Learned estimates of DFT results for possibly hypothetical materials:

[ML-r2SCAN] titanium (Ti) in P63/mmc, Ru in dilute solid solution: heat of solution from its element = -0.23 eV
[ML-r2SCAN+rVV10] amorphous 71SrO–29La2O3 (mol%) (remark: a learned potential made the glass): density = 5.17 g/cm³
[ML-r2SCAN] Na in Pd at 550 K: free energy of segregation to grain boundaries = -0.25 eV
[ML-PBEsol] ScTa11WSi3B14 in P4/m: bulk modulus = 280 GPa
[ML-r2SCAN with HSE06 band edges] HfSiO4 in I4/mcm, N on O's site (remark: further charges may be stable): transition level above valence band (+1/0) = 1.28 eV
[ML-r2SCAN] GaTa/a-Al2O3 interface, with 7 O/nm² at the interface (remark: a learned potential made the glass): unrelaxed work of separation = 2.20 J/m²
[ML-r2SCAN] SnCdDy in P-62m: resistivity at 300 K = 63 μΩ cm
[ML-r2SCAN+rVV10] amorphous Si26S74 (remark: a learned potential made the glass): formation energy = -0.50 eV/atom